Output of a DFT surrogate for real and hypothetical materials (not simulated directly):

Task: estimate the ML-r2SCAN result for monoclinic La5Ge5Si2 (space group C2/m, monoclinic).
Answer: predicted E_g 0.00 eV

Task: estimate the ML-r²SCAN with HSE06 band edges result for K in an interstitial position (K_i) in orthorhombic Ba3CaO4 (space group Cmmm, orthorhombic) (at the defect's most favorable μ limit) (remark: further charges may be stable).
Answer: formation energy with the Fermi level at midgap 1.24 eV

Q: What does ML-r2SCAN give for the triclinic CuSbO3F(10-1) surface (space group P-1, triclinic) (from the bulk band edges)?
A: The ionisation energy is 7.30 eV.

Q: What does ML-HSE06 with spin–orbit coupling give for the GaSb/Hg0.25Zn0.75S0.875Te0.125 heterojunction, strained to GaAs (001) (remark: this method failed a lab check)?
A: The band offset CBM(Hg0.25Zn0.75S0.875Te0.125) − CBM(GaSb) is -0.36 eV.

Task: estimate the ML-r²SCAN+rVV10 with HSE06 band edges result for AgAlSe2(110) deposited on CsAgO(110).
Answer: band offset VBM(AgAlSe2) − VBM(CsAgO) -0.81 eV

Q: What does ML-r²SCAN+rVV10 give for cubic Li2BeGe (space group F-43m, cubic)?
A: The K_0 is 64 GPa.

Q: What does ML-r2SCAN give for Na3Zn8Cu5Sn6Ir (space group R3)?
A: The E_f is -0.09 eV atom⁻¹.

Task: estimate the ML-r2SCAN result for melt-quenched amorphous 53.3PbO·35.6ZrO2·8.9Nb2O5·2.2Bi2O3 (remark: a learned potential made the glass).
Answer: ε_s 22.8